Estimates for ideal, clean interfaces

With ML-r2SCAN+rVV10, we obtain for tetragonal CsAuCl₃ (112) grown on pyrochlore Ca₂Nb₂O₇ (110) a separation work of 0.23 J m⁻². Calculations on MAX-phase V₂GaC (0001) grown on antifluorite Rh₂P (111) with ML-r2SCAN+rVV10 yield a separation work of 4.23 J m⁻². With ML-r2SCAN+rVV10, we obtain for hexagonal Mo₂GaC (0001) grown on cubic SrMg (110) a separation work of 2.38 J m⁻². With ML-r2SCAN+rVV10, we obtain for trigonal CaCd₂P₂ (0001) grown on cubic Cs₂PtCl₆ (111) a separation work of 0.56 J m⁻².